Estimates from a network trained on simulations for real and hypothetical materials (not first-principles results).

At the ML-r2SCAN meta-GGA level, Zr6NiSn2 [P-62m] shows a spin-wave bandwidth of 96 meV.
At the ML-r2SCAN meta-GGA level, Sr9Ir5O24 [R-3c, rhombohedral] (at 300 kelvin) shows a median v_g of heat-carrying phonons of 2.12 km/s.
According to ML-r2SCAN+rVV10, Ba2RhZnN [F-43m, cubic] has an interband ε_2 at 3 eV of 7.01.
According to ML-r2SCAN meta-GGA, Tl3Na2LiTeO6 [Cc] has a cell volume per atom of 15.8 A^3/atom.
At the ML-r2SCAN meta-GGA level, RaNi2F6 [P-31m] shows a saturation magnetic polarisation J_s of 0.281 T.
At the ML-r2SCAN meta-GGA level, SrIn2Ge2 [P-3m1, trigonal] shows a mean ε2 over 800–2500 nm (interband only, no Drude term) of 6.0.
According to ML-r2SCAN meta-GGA, Tl2NaGaV6 [Fm-3m] has a transport spin polarisation of 0 %.
According to ML-r2SCAN meta-GGA, Zr18C7S2N8O [R3m, rhombohedral] has an elastic stiffness constant C12 of 114 GPa.
At the ML-r2SCAN meta-GGA level, Cd2ZrGeSe5 [Cmc2_1, orthorhombic] shows a predicted a_V (lowest direct gap) of 2.28 eV.
According to ML-r2SCAN meta-GGA, TeNiAs [P4/nmm, tetragonal] has an interband ε_2 at 0.75 eV of 40.0.
According to ML-r2SCAN meta-GGA, ZrTi2Si2 [P4/mbm] has an unscreened Drude plasma frequency ħω_p of 3.44 eV.
According to ML-r2SCAN meta-GGA, Zn3Ge2 [Fdd2, orthorhombic] has a volume-normalised absorption cross-section of a small spherical particle in water over 400–700 nm of 6.93 μm²/μm³.